Estimated by a model fitted to DFT

ferroelectric orthorhombic HfO2(100)/K2PtCl6(100) was studied in ML-estimated r2SCAN+rVV10, where its ideal work of separation (W_sep) equals 0.33 J/m^2.
hexagonal CdSe(0001)A/hexagonal BN(0001) was studied in ML-estimated r2SCAN+rVV10, where its ideal work of separation (W_sep) equals 0.21 J/m^2.